Output of a DFT surrogate for materials that may not exist (not simulated directly):

ML-r²SCAN gives Mo<sub>2</sub>Ge<sub>3</sub>Al in No. 63 a S-wave velocity V<sub>S</sub> of 3.87 km s⁻¹.
ML-r²SCAN predicts that Ag<sub>3</sub>Re<sub>4</sub> in No. 176 has a Fermi-level spin polarization of 0 %.
ML-r²SCAN gives BaPd<sub>2</sub>Sn<sub>2</sub> in No. 129 a product of resistivity and electron mean free path along the least favourable axis of 38.7 ×10⁻¹⁶ Ω m².
ML-r2SCAN+rVV10 gives SrZrSeCl5 in Immm a cell volume per atom of 28.4 Å^3/atom.
ML-r²SCAN gives TaNb6In in Pm-3 a lowest plasmon energy of 20.1 eV.
ML-r²SCAN predicts that LaAsO4 in P21/c has an electronic part of the polarisability (α<sub>el</sub>) of 9.2 Å³ per formula unit.
ML-r²SCAN gives RhPtSn<sub>2</sub> in No. 26 a width of the photon-energy range with hyperbolic dispersion of 0.000 eV.
ML-r2SCAN+rVV10 gives PdRuGeTe<sub>3</sub> in No. 11 a spin-orbit-corrected cohesive energy E<sub>coh</sub> of 3.84 eV/atom.